Approximate values: calculated results with some random noise added.

The predicted transition level above valence band (-2/-3) for the Mg–B complex ($\mathrm{Mg_{Si}}$–$\mathrm{B_{Si}}$) in β-Si$_{3}$N$_{4}$, using approximate HSE, is about 2.2 eV.
Property: transition level above valence band (0/-2); system: a substitutional Sn impurity at the Si site ($\mathrm{Sn_{Si}}$) in β-Si$_{3}$N$_{4}$; approximate r²SCAN value: 3.86 eV.
We report the approximate PBE0 transition level above valence band (+2/0) for the H–O complex ($\mathrm{H_{i}}$–$\mathrm{O_{N}}$) in cubic BN as about 2.4 eV.
The approximate HSE prediction for the transition level above valence band (+2/0) of the Y–Y complex ($\mathrm{Y_{Ca}}$–$\mathrm{Y_{Ca}}$) in α-CaF$_{2}$ (remark: the host may rearrange around Y_Ca–Y_Ca(0)) is about 8.3 eV.
The short answer is that the approximate PBE0 transition level above valence band (+7/+5) for the Li–C complex ($\mathrm{Li_{i}}$–$\mathrm{C_{O}}$) in m-HfO$_{2}$ (remark: the host may rearrange around C_O–Li_i(+7); C_O–Li_i(+7) may not be converged; C_O–Li_i(+5) may not be converged) is 2.01 eV.
